Surrogate-model predictions

ML-predicted r²SCAN+rVV10 run on P-3m1 Ge2Sb2Te5(0001) on P21/m HfSe3(001) finished: work of interfacial separation = 0.3 J/m^2
ML-predicted r²SCAN+rVV10 run on orthorhombic P2O5(100) covered by B2 YAg(110) (remark: this method failed a lab check: work of separation) finished: work of interfacial separation = 0.91 J/m^2
ML-predicted r²SCAN+rVV10 run on hexagonal Sc5Si3(10-10) covered by tetragonal FePt(101) finished: work of interfacial separation = 3.92 J/m^2
ML-predicted r²SCAN+rVV10 run on Ruddlesden-Popper Ba2ZrS4(001) covered by SiO2(100) (P4_12_12) finished: work of interfacial separation = 1.93 J/m^2
ML-predicted r²SCAN+rVV10 run on tetragonal Ti5Te4(110) covered by fcc Pd(100) finished: work of interfacial separation = 2.48 J/m^2
ML-predicted r²SCAN+rVV10 run on Pm-3m RuAl(111) on Pm-3m TbZn(111) finished: work of interfacial separation = 4.3 J/m^2
ML-predicted r²SCAN+rVV10 run on Im-3m Nb(110) on Imm2 Cu2GeTe3(101) finished: work of interfacial separation = 2.69 J/m^2
ML-predicted r²SCAN+rVV10 run on Li(110) on FeSi-structured CoSi(001) (remark: this method has passed no lab check, and failed one on pairs that react) finished: work of separation (WoS) = 2.26 J/m^2
ML-predicted r²SCAN+rVV10 run on orthorhombic NbB(111) covered by AlB2-type YSi2(10-11) finished: work of interfacial separation = 3.06 J/m^2
ML-predicted r²SCAN+rVV10 run on P63/mmc Ho(0001) on Pm-3m ScAl3(100) finished: work of interfacial separation = 2.72 J/m^2
ML-predicted r²SCAN+rVV10 run on cubic BaF2(111) covered by cubic SiGe(110) finished: work of interfacial separation = 0.65 J/m^2
ML-predicted r²SCAN+rVV10 run on hexagonal WSe2(0001) covered by cubic SrZrO3(110) finished: work of interfacial separation = 0.35 J/m^2
ML-predicted r²SCAN+rVV10 run on Fm-3m Cu(110) on R-3m KPrS2(10-14) (remark: this method failed a lab check: work of separation) finished: work of interfacial separation = 0.99 J/m^2
ML-predicted r²SCAN+rVV10 run on TiSi2(111) (Fddd) covered by orthorhombic HfSi2(001) finished: work of interfacial separation = 2.23 J/m^2
ML-predicted r²SCAN+rVV10 run on Cmcm Pd3S(001) on R3c Ag3AsSe3(11-20) (remark: this method failed a lab check: work of separation) finished: work of interfacial separation = 1.74 J/m^2
ML-predicted r²SCAN+rVV10 run on monoclinic NdS2(100) covered by B2 HoMg(100) (remark: this method failed a lab check: work of separation) finished: work of interfacial separation = 2.03 J/m^2
ML-predicted r²SCAN+rVV10 run on tetragonal AgInSe2(110) covered by hexagonal Cr2AlC(0001) (remark: this method failed a lab check: work of separation) finished: work of interfacial separation = 2.53 J/m^2
ML-predicted r²SCAN+rVV10 run on hexagonal MoTe2(0001) covered by hexagonal BaAg5(11-21) (remark: this method failed a lab check: work of separation) finished: work of interfacial separation = 0.71 J/m^2
ML-predicted r²SCAN+rVV10 run on C2/m Nb6C5(021) on Imm2 Cu2GeTe3(121) finished: work of interfacial separation = 1.92 J/m^2
ML-predicted r²SCAN+rVV10 run on tetragonal TiAl(110) covered by cubic LaPd3(100) finished: work of interfacial separation = 3.8 J/m^2
ML-predicted r²SCAN+rVV10 run on cubic VH2(110) covered by cubic Pd3Sn(100) finished: work of interfacial separation = 3.27 J/m^2
ML-predicted r²SCAN+rVV10 run on tetragonal LaOBr(001) covered by tetragonal ZnGa2Te4(100) finished: work of interfacial separation = 0.18 J/m^2
ML-predicted r²SCAN+rVV10 run on tetragonal SrS2(112) covered by cubic BAs(110) finished: work of interfacial separation = 0.73 J/m^2
ML-predicted r²SCAN+rVV10 run on P63/mmc AlTi4N3(0001) on P-1 HfZrO4(110) [baddeleyite (110)] (remark: this method failed a lab check: work of separation) finished: work of interfacial separation = 2.43 J/m^2